Rough figures, taken from calculations and perturbed at random

With approximate HSE06, we obtain for the carbon–tungsten complex (C_O–W_Hf) in monoclinic hafnium zirconate (HfZrO4) (Pc) (ordered mixed crystal) (remark: some electrons of C_O–W_Hf(-4) may be the host's own) a (2−/4−) transition level above the valence band of 4.87 eV.
With approximate HSE06, we obtain for In on Hf's site next to S on O's site in monoclinic HfO2 (P21/c) (remark: a level of In_Hf–S_O may be missing) a (+/−) transition level above the valence band of 2.15 eV.
With approximate HSE06, we obtain for a vacancy of N next to interstitial H in wurtzite GaN (P63mc) (remark: the atom fills the vacancy) an E_b ((V_N–H_i)^2+ from V_N^+ + H_i^+, > 0 is attractive) of 0.76 eV.
With approximate HSE06, we obtain for the magnesium–yttrium complex (Mg_Al–Y_Al) in alpha-aluminium oxide (R-3c) an E_b ((Mg_Al–Y_Al)^0 from Mg_Al^0 + Y_Al^0, > 0 is attractive) of 0.28 eV.